Compound	Symmetry	System	Method	Remark	Result
tantalum niobium silicide Ta9Nb6Si10	P4/mbm	-	ML-DFT (PBEsol)	-	formation energy -0.68 eV per atom
intermetallic Hf6ZnAl	P4/mmm	neutral aluminum vacancy, Al-rich chemical potentials	ML-DFT (r2SCAN)	-	formation energy 3.51 eV
Sc11AgV3ReO28(122) surface	P1	-	ML-DFT (r2SCAN)	-	surface energy 0.84 J/m²
interface of AlGaAs (Al content 6.25%) with HgCdS (Hg content 6.25%) (substrate: In0.125Al0.875Sb(001))	-	-	ML-HSE06 with spin–orbit coupling	this method failed a lab check	electron barrier from the first layer into the second 0.13 eV
cadmium beryllium selenide CdBeSe2	I-42d	selenium-on-cadmium antisite defect, growth conditions giving the lowest defect formation energy	ML-r2SCAN with HSE06 band edges	further charges may be stable	formation energy with Fermi level in mid gap 1.49 eV
YBi7S12	P21/m	(20-1) surface, from the bulk band edges	ML-hybrid DFT (HSE06)	-	ionization energy 5.95 eV
crystalline CoNbC2 on amorphous HfSiO4	-	-	ML-DFT (r2SCAN)	a learned potential made the glass	unrelaxed work of separation 0.88 J/m²
BaSrCu2W4O16	P21/m	-	ML-DFT (r2SCAN)	-	electron effective mass 17.0 electron masses
niobium phosphide Nb3P	P42/n	(110) slab	ML-r2SCAN+rVV10	-	work function 3.56 eV
glassy 43.4MgO·20.5Ta2O5·36.1SiO2	-	-	ML-DFT (r2SCAN)	a learned potential made the glass	formation energy -2.95 eV/atom
bilayer PbSb2F12	-	-	ML-r2SCAN+rVV10	this method failed a lab check	work of separation 0.326 J/m²
tungsten sulfide W19S36	R3	-	ML-hybrid DFT (HSE06)	-	estimated band gap 1.45 eV